{"compound": "Na3CrU2N6", "space_group": "C2/m", "method": "ML-r2SCAN", "energy separation between the two highest valence bands [eV]": 0.154}
{"compound": "SrPt(AlO3)2", "space_group": "R-3", "method": "ML-r2SCAN", "energy separation between the two highest valence bands [eV]": 0.245}
{"compound": "TaGaBaO₅", "space_group": "C2/c, no. 15", "method": "ML-r2SCAN", "energy separation between the two highest valence bands [eV]": 0.054}
{"compound": "Li4GeO3(NH2)2", "space_group": "P21/c", "method": "ML-r2SCAN", "energy separation between the two highest valence bands [eV]": 0.001}
{"compound": "Sr₂Nb₂O₇ (strontium pyroniobate)", "space_group": "P-1, no. 2", "method": "ML-r2SCAN", "energy separation between the two highest valence bands [eV]": 0.008}
{"compound": "C5H5PSe3SZn", "space_group": "C2/c", "method": "ML-r2SCAN+rVV10", "energy separation between the two highest valence bands [eV]": 0.004}
{"compound": "NaMgTlZnBi2F12", "space_group": "P-1", "method": "ML-r2SCAN", "energy separation between the two highest valence bands [eV]": 0.114}
{"compound": "Ga₂CaF₈", "space_group": "P2₁, no. 4", "method": "ML-r2SCAN", "energy separation between the two highest valence bands [eV]": 0.001}
{"compound": "C₁₈H₁₃I₂Cl", "space_group": "C2, no. 5", "method": "ML-r2SCAN+rVV10", "energy separation between the two highest valence bands [eV]": 0.020}
{"compound": "SrPdB₂O₆", "space_group": "R-3, no. 148", "method": "ML-r2SCAN", "energy separation between the two highest valence bands [eV]": 0.167}
{"compound": "Mn₂Tl₂O₇", "space_group": "P1, no. 1", "method": "ML-r2SCAN", "energy separation between the two highest valence bands [eV]": 0.071}
{"compound": "Sr2H42C25N2Cl2O6", "space_group": "P-1", "method": "ML-r2SCAN+rVV10", "energy separation between the two highest valence bands [eV]": 0.046}
{"compound": "Pd₃CdMgFr₂Se₆", "space_group": "Fmmm, no. 69", "method": "ML-r2SCAN+rVV10", "energy separation between the two highest valence bands [eV]": 0.077}
{"compound": "N₂H₈GeF₆", "space_group": "P6₃mc, no. 186", "method": "ML-r2SCAN+rVV10", "energy separation between the two highest valence bands [eV]": 0.000}
{"compound": "PaKO₃", "space_group": "R-3, no. 148", "method": "ML-r2SCAN+rVV10", "energy separation between the two highest valence bands [eV]": 0.087}
{"compound": "TiLaTlS₄", "space_group": "P2₁, no. 4", "method": "ML-r2SCAN+rVV10", "energy separation between the two highest valence bands [eV]": 0.086}
{"compound": "NaTlSnO4", "space_group": "Pnma", "method": "ML-r2SCAN", "energy separation between the two highest valence bands [eV]": 0.001}
{"compound": "Na₃TiO₄H", "space_group": "P2₁/m, no. 11", "method": "ML-r2SCAN+rVV10", "energy separation between the two highest valence bands [eV]": 0.001}
{"compound": "langasite-type Zn₃La₃Si₂SbO₁₄", "method": "ML-r2SCAN", "energy separation between the two highest valence bands [eV]": 0.002}
{"compound": "Se₁₄H₁₆O₈S", "space_group": "P2₁, no. 4", "method": "ML-r2SCAN+rVV10", "energy separation between the two highest valence bands [eV]": 0.009}
{"compound": "RhLuCl₆", "space_group": "C2, no. 5", "method": "ML-r2SCAN+rVV10", "energy separation between the two highest valence bands [eV]": 0.130}
{"compound": "Sr3HCClO5", "space_group": "P-1", "method": "ML-r2SCAN", "energy separation between the two highest valence bands [eV]": 0.087}
{"compound": "AcBN₂", "space_group": "R-3c, no. 167", "method": "ML-r2SCAN", "energy separation between the two highest valence bands [eV]": 0.042}
{"compound": "TcSrH₉", "space_group": "P6₃/mmc, no. 194", "method": "ML-r2SCAN", "energy separation between the two highest valence bands [eV]": 0.049}